Mg6ZrO8 in Fm-3m, Nb on Zr's site by ML-r²SCAN with HSE06 band edges (remark: further charges may be stable) -> (+/0) charge transition level above the VBM 4.34 eV
ScSi3N5 in P212121, N on Si's site by ML-r²SCAN with HSE06 band edges (remark: further charges may be stable) -> (+/0) charge transition level above the VBM 2.12 eV
ScAlO3 in Pnma, substitutional Eu on the Sc site by ML-r²SCAN with HSE06 band edges (remark: further charges may be stable) -> (+/0) charge transition level above the VBM 1.03 eV
orthorhombic Be2 Cd1 Se3 in Fdd2, #43, samarium-for-cadmium substitution (Sm_Cd) by ML-HSE (remark: further charges may be stable; 4f levels left out) -> (+/0) charge transition level above the VBM 2.77 eV
C28H16Cu2CoN12 in P-1, Ag substitutional on N by ML-HSE (remark: further charges may be stable) -> (+/0) charge transition level above the VBM 0.62 eV
monoclinic Mg2 P4 Sr3 in C2/m, #12, strontium vacancy (V_Sr) by ML-HSE (remark: further charges may be stable) -> (+/0) charge transition level above the VBM 0.12 eV
monoclinic zinc pyrovanadate in C2/c, #15, nitrogen-for-oxygen substitution (N_O) by ML-r²SCAN with HSE06 band edges (remark: further charges may be stable) -> (+/0) charge transition level above the VBM 1.06 eV
tetragonal Be1 Li1 P1 in P4/nmm, #129, oxygen-for-phosphorus substitution (O_P) by ML-r²SCAN with HSE06 band edges (remark: further charges may be stable) -> (+/0) charge transition level above the VBM 1.62 eV
orthorhombic Au1 Ge1 S3 Sc1 in Cmcm, #63, germanium-on-scandium antisite defect (Ge_Sc) by ML-r²SCAN with HSE06 band edges (remark: further charges may be stable) -> (+/0) charge transition level above the VBM 0.26 eV
orthorhombic Cu1 Te5 Y3 in Pbam, #55, phosphorus-for-tellurium substitution (P_Te) by ML-r²SCAN with HSE06 band edges (remark: further charges may be stable) -> (+/0) charge transition level above the VBM 0.01 eV
InGaTe3 in Cc, Si on Ga's site by ML-r²SCAN+rVV10 with HSE06 band edges (remark: further charges may be stable) -> (+/0) charge transition level above the VBM 1.17 eV
tetragonal Mg3 N4 Si1 Sr1 in I41/a, #88, cobalt-for-magnesium substitution (Co_Mg) by ML-HSE (remark: further charges may be stable) -> (+/0) charge transition level above the VBM 0.90 eV
chalcopyrite MgSnSb2, lead-for-tin substitution (Pb_Sn) by ML-HSE (remark: further charges may be stable) -> (+/0) charge transition level above the VBM 0.01 eV
BeZnSi2P4 in I-4, Al on Be's site by ML-r²SCAN with HSE06 band edges (remark: further charges may be stable) -> (+/0) charge transition level above the VBM 1.93 eV
Cu2CdSiTe2S2 in Fmm2, Mg on Cu's site by ML-HSE (remark: further charges may be stable) -> (+/0) charge transition level above the VBM 1.15 eV
olivine-type Mg2SiSe4, silicon-on-selenium antisite defect (Si_Se) by ML-r²SCAN+rVV10 with HSE06 band edges (remark: further charges may be stable) -> (+/0) charge transition level above the VBM 1.40 eV
tetragonal cadmium tin phosphide in P-4m2, #115, tin-on-phosphorus antisite defect (Sn_P) by ML-r²SCAN+rVV10 with HSE06 band edges (remark: further charges may be stable) -> (+/0) charge transition level above the VBM 0.27 eV
monoclinic Au2 F8 Zn1 in P21/c, #14, hydrogen interstitial (H_i) by ML-r²SCAN with HSE06 band edges (remark: further charges may be stable) -> (+/0) charge transition level above the VBM 2.17 eV
monoclinic Bi1 Ca2 F1 in P21/c, #14, lanthanum-for-calcium substitution (La_Ca) by ML-r²SCAN+rVV10 with HSE06 band edges (remark: further charges may be stable) -> (+/0) charge transition level above the VBM 1.42 eV
Cu2CdSnSe3S in Cm, interstitial H by ML-HSE (remark: further charges may be stable) -> (+/0) charge transition level above the VBM 0.73 eV
triclinic Bi1 O11 Sr2 V3 in P-1, #2, fluorine-for-oxygen substitution (F_O) by ML-r²SCAN with HSE06 band edges (remark: further charges may be stable) -> (+/0) charge transition level above the VBM 2.78 eV
cubic Hf1 K16 Sn7 Te24 in Pn-3m, #224, potassium-on-tin antisite defect (K_Sn) by ML-HSE (remark: further charges may be stable) -> (+/0) charge transition level above the VBM 0.44 eV
orthorhombic Mn1 Mo1 O6 Se1 in P21212, #18, molybdenum vacancy (V_Mo) by ML-HSE (remark: further charges may be stable) -> (+/0) charge transition level above the VBM 0.99 eV
cubic barium selenide in Fm-3m, #225, selenium self-interstitial (Se_i) by ML-HSE (remark: further charges may be stable) -> (+/0) charge transition level above the VBM 0.33 eV
orthorhombic diarsenic pentoxide in Pmmn, #59, hydrogen interstitial (H_i) by ML-r²SCAN+rVV10 with HSE06 band edges (remark: further charges may be stable) -> (+/0) charge transition level above the VBM 3.34 eV
cubic S4 Tl2 Zn1 in Fd-3m, #227, sulfur vacancy (V_S) by ML-HSE (remark: further charges may be stable) -> (+/0) charge transition level above the VBM 1.09 eV
orthorhombic Cl1 Ga1 Se1 in Pnnm, #58, selenium self-interstitial (Se_i) by ML-r²SCAN+rVV10 with HSE06 band edges (remark: further charges may be stable) -> (+/0) charge transition level above the VBM 0.95 eV
cubic Au3 Sb4 Y3 in I-43d, #220, hydrogen interstitial (H_i) by ML-HSE (remark: further charges may be stable) -> (+/0) charge transition level above the VBM 0.91 eV
tetragonal cadmium germanium arsenide in I-42d, #122, arsenic-on-cadmium antisite defect (As_Cd) by ML-HSE (remark: further charges may be stable) -> (+/0) charge transition level above the VBM 0.54 eV
monoclinic Ge1 Rb4 S6 Si1 in Cm, #8, manganese-for-rubidium substitution (Mn_Rb) by ML-r²SCAN with HSE06 band edges (remark: further charges may be stable) -> (+/0) charge transition level above the VBM 2.00 eV
NaCaHgAlS4 in Pc, Te on Al's site by ML-r²SCAN+rVV10 with HSE06 band edges (remark: further charges may be stable) -> (+/0) charge transition level above the VBM 1.95 eV
monoclinic C7H7LiO4 in P21/c, #14, bromine-for-oxygen substitution (Br_O) by ML-r²SCAN+rVV10 with HSE06 band edges (remark: further charges may be stable) -> (+/0) charge transition level above the VBM 2.47 eV